Values estimated by a neural network for possibly hypothetical materials (not first-principles results).

InP/AlxGa1−xSb (x = 0.125) heterojunction grown on Al0.8125Ga0.1875Sb(001); ML-HSE06+SOC (remark: this method failed a lab check); Ev(InP) - Ev(Al0.125Ga0.875Sb): -0.71 eV
In0.4375Al0.5625As/Al0.5Ga0.5As on GaAs(001); ML-HSE06+SOC (remark: this method failed a lab check); Ev(In0.4375Al0.5625As) - Ev(Al0.5Ga0.5As): 0.12 eV
ZnSe1−xTex (x = 0.75)/MgSe heterojunction grown on InP(110); ML-HSE06+SOC (remark: this method failed a lab check); Ev(ZnSe0.25Te0.75) - Ev(MgSe): 1.77 eV
In0.4375Ga0.5625As0.6875Sb0.3125/In0.4375Ga0.5625As0.4375P0.5625 on GaSb(001); ML-HSE06+SOC (remark: this method failed a lab check); Ev(In0.4375Ga0.5625As0.6875Sb0.3125) - Ev(In0.4375Ga0.5625As0.4375P0.5625): 0.23 eV